| formula | space group | case | theory | remark | result |
|---|---|---|---|---|---|
| Sn2MgCdSb4 | I-4, tetragonal | - | ML-HSE06 + spin-orbit coupling | - | m_e* 0.057 m₀ |
| Pmn21 Ag3PS4 (010) on a P63/mmc TiSe (10-10) substrate | - | - | ML-r2SCAN+rVV10 | this method failed a lab check | ideal work of separation 0.74 J m-2 |
| Ba3Ga2O6 | C2/c | - | ML-HSE06 | - | predicted electronic band gap 4.61 eV |
| La2VFe2SbSe9 | P-4 | (110) surface | ML-RPBE | - | RPBE ΔE_ads(*C) 3.85 eV |
| Ga2Zn2BaN4 | Fm-3m, cubic | - | ML-HSE06 | - | predicted electronic band gap 1.65 eV |
| Ti5Ge3/AlGaAs2 (110) interface | - | - | ML-r2SCAN with HSE06 band edges | this method failed a lab check | electron injection barrier 0.72 eV |
| amorphous Si-Al-O-N (cation ratio Si:Al = 95:5, N/(N+O) = 0.42) | - | - | ML-r2SCAN+rVV10 | a learned potential made the glass | formation energy per atom (E_form) -2.06 eV per atom |
| In3GaAs4 | I-42m | neutral In vacancy, In-rich | ML-r2SCAN+rVV10 | - | energy of formation 3.63 eV |